Estimates, from a fitted model

Each compound, then its ML-estimated thermal conductivity [W/(m K)]
Ba3Mg2ZnAs4 is 1.2
Zr5Al1.9Si1.1 is 9
ZnSnP0.4As1.6 is 2.7
Ba0.94Ca0.06SnO3 is 7.0
YbSb2Se4 is 0.8
Ba2YClO3 is 1.8
Bi0.15Yb1.85Ge2O7 is 3.8
Zr2Bi5RhO13 is 1.0
Cu3NbS1.69Se2.31 is 2.7
InGeS3 is 1.9
Zn0.43Mg0.57Se is 3.9
Pr0.1Nd1.9NiGe3 is 9
Dy6Ga2Sn3S18 is 0.9
Ge3Rh is 10
Ni0.92Sb0.08 is 41
K6CrAg3Sb3As2 is 0.8
ClF5 is 1.1
TaBi3O7 is 1.0
Rb3TlSe2 is 0.74
Er2AlS4 is 2.0
K3Co3PdS7 is 2.2
Mn0.97Al0.02Sr0.0001Ca0.0049CO3 is 4.0
Ca3GaP3 is 2.5
Mg2Ge0.7Si0.3 is 3.9